This document contains no calculations or measurements, only machine-learned estimates of what each named method would give. Some random noise has been added.

The value we adopt for the estimated r2SCAN interface segregation energy of an interface between HfGe2 (C49) and Si(100) containing Te on the Si sublattice (remark: an idealized interface) is about -2.0 eV.
Applied to Os(0001) on B-terminated ScB2(0001) (aluminium diboride type) with F at 3/4 monolayer coverage trapped beneath the film (remark: not checked against measurements), estimated r2SCAN gives the separation energy per unit area (after relaxation, impurity kept on the side that minimizes the energy) as 0.3 J/m^2.
This section concerns the vacancy-centred Si3V cluster in Ge (germanium) after capturing interstitial Ru (remark: all defects neutral), whose binding energy of the added interstitial in estimated HSE06 is 4.7 eV.
The short answer is that the estimated HSE06 binding energy (positive if they attract) (between neutral defects) for a H_O-Na_i pair in tetragonal hafnium silicate (I41/amd) is 3.02 eV.
The entry for a layer of NiAl(110) on a substrate of MoSi2(001) (molybdenum disilicide type) with N at a coverage of 0.60 ML sandwiched between them (remark: this method has passed no lab check, and failed one on pairs that react) records the estimated r2SCAN+rVV10 relaxed work of separation (impurity left on the energetically preferred surface) as 2.6 J/m^2.
With estimated r2SCAN, the work of separation (relaxed separated slabs minus the joined interface, per unit area, with the impurity on its preferred side) for the TiN(001)/B-terminated MgB2(0001) (aluminium diboride type) boundary decorated with B at 1/2 monolayer coverage (remark: not checked against measurements) is 1.8 J/m^2.
Q: What is the estimated r2SCAN segregation energy (dopant energy at the best interface site minus that inside the semiconductor) for Se occupying one Si site sitting between the Hf4CuSi4 (relaxed from COD 7213544) film and the Si(110) surface (remark: an idealized interface)? A: about -3.35 eV.
Turning to a vacancy–nickel defect pair (V_Al–Ni_i) in theta-aluminium oxide, the estimated HSE06 complex binding energy for neutral pair from neutral constituents (positive means attraction) amounts to 10.4 eV.
The estimated HSE06 prediction for the binding energy (neutral pair from neutral constituents, positive if bound) of the Na_B-Cd_B complex in cubic boron arsenide is 0.9 eV.
Note on a Cd substitutional on W adjacent to O at an interstitial site in 2H-tungsten(IV) sulfide: binding energy (positive if they attract) (between neutral defects) with estimated HSE06 is 0.82 eV.
For the Pt/Si(100) heterointerface hosting the Ta interstitial (remark: an idealized interface), estimated r2SCAN gives the dopant segregation energy as about -2.6 eV.
For a system consisting of a film of Cu(111) on ZrN(110) (rock salt type) with P at 6.8 atoms per nm² at the interface (remark: not checked against measurements), the estimated r2SCAN relaxed adhesion energy (work per area to split the interface, minimized over which surface keeps the impurity) is 1.80 J/m^2.
We consider Sb on O's site next to interstitial Cr in tetragonal SrTiO3 (I4/mcm), for which the estimated HSE06 binding energy Eb (neutral pair from neutral constituents, energy released on pairing) is 3.0 eV.
We report the estimated HSE06 binding energy of the complex (positive means attraction) for neutral defects for a substitutional Hf impurity next to a substitutional Sr impurity in elemental silicon as 2.8 eV.
For an interstitial Fe atom at the junction of Ag (fcc) and Ge(111) (remark: an idealized interface), the solute segregation energy (energy with the dopant at its preferred interface site less that with it in the semiconductor) expected from estimated r2SCAN is about -1.4 eV.
For the interfacial segregation energy (energy at the preferred interface site, taking the semiconductor interior as zero) of Zn on a host lattice site at the interface that Si(100) forms with TaRh3 (remark: an idealized interface), estimated r2SCAN yields -2.1 eV.
For Co on Zr's site next to interstitial Zr in monoclinic ZrO2 (P21/c), the E_bind (neutral pair from neutral constituents, energy cost of separating the pair) at the estimated HSE06 level of theory is 8.05 eV.
